Estimates from a network trained on simulations

Q: What does ML-r2SCAN shifted to the HSE06 gap give for BaCaF4 (space group C2/c)?
A: The Abbe number is 98.

Q: What does ML-r2SCAN shifted to the HSE06 gap give for MgClF (space group P4/nmm)?
A: The Abbe number is 62.

Q: What does ML-r2SCAN+rVV10 shifted to the HSE06 gap give for Mg5H19C20ClO8 (space group P2_1/c)?
A: The Abbe number is 28.

Task: estimate the ML-r2SCAN+U shifted to the HSE06 gap result for SrV3O8 (space group P-1).
Answer: Abbe number 16

Q: What does ML-r2SCAN shifted to the HSE06 gap give for Cs2PuO2F4 (space group C2/m)?
A: The Abbe number is 52.

Q: What does ML-r2SCAN+rVV10 shifted to the HSE06 gap give for C6H9N7O3 (space group P-1)?
A: The Abbe number is 17.

Task: estimate the ML-r2SCAN shifted to the HSE06 gap result for SrAu2(MoO4)4 (space group C2/c).
Answer: Abbe number 20

Task: estimate the ML-r2SCAN+rVV10 shifted to the HSE06 gap result for PaNiS2I2Br (space group R-3).
Answer: Abbe number 6.3

Q: What does ML-r2SCAN shifted to the HSE06 gap give for Na2CdBi2PbO7 (space group P-3m1)?
A: The Abbe number is 13.

Q: What does ML-r2SCAN+U shifted to the HSE06 gap give for K2NiF5 (space group P2_12_12_1)?
A: The Abbe number is 25.

Task: estimate the ML-r2SCAN shifted to the HSE06 gap result for La2Zr2O7 (space group P2_1).
Answer: Abbe number 40

Task: estimate the ML-r2SCAN+U shifted to the HSE06 gap result for DyV2O4 (space group I4_1md).
Answer: Abbe number 10

Task: estimate the ML-r2SCAN+rVV10 shifted to the HSE06 gap result for KSrLiMo2O8 (space group P1).
Answer: Abbe number 34

Q: What does ML-r2SCAN shifted to the HSE06 gap give for ZnCuO2Cl (space group Cmcm)?
A: The Abbe number is 5.7.

Task: estimate the ML-r2SCAN+U shifted to the HSE06 gap result for La3AlO6 (space group R-3).
Answer: Abbe number 40

Q: What does ML-r2SCAN+rVV10 shifted to the HSE06 gap give for C10H11BrSe2O2S (space group P-1)?
A: The Abbe number is 13.

Q: What does ML-r2SCAN+rVV10 shifted to the HSE06 gap give for Rb6MgCl4F4 (space group Cmc2_1)?
A: The Abbe number is 59.

Q: What does ML-r2SCAN+rVV10 shifted to the HSE06 gap give for CsCa2Cl5 (space group P-1)?
A: The Abbe number is 48.

Q: What does ML-r2SCAN+U shifted to the HSE06 gap give for Na2SrU2O7 (space group I4/mmm)?
A: The Abbe number is 33.

Q: What does ML-r2SCAN shifted to the HSE06 gap give for Sr4Li2AlGaO8 (space group R3m)?
A: The Abbe number is 45.

Task: estimate the ML-r2SCAN+U shifted to the HSE06 gap result for Sr2Fe3HP6O22 (space group P-1).
Answer: Abbe number 29

Q: What does ML-r2SCAN+rVV10 shifted to the HSE06 gap give for Fr3La2BiTe6 (space group P-1)?
A: The Abbe number is 5.4.

Q: What does ML-r2SCAN shifted to the HSE06 gap + SOC give for Na2KRbBr4 (space group Cmcm)?
A: The Abbe number is 36.

Q: What does ML-r2SCAN+rVV10 shifted to the HSE06 gap give for LiCdCl3 (space group Cmc2_1)?
A: The Abbe number is 39.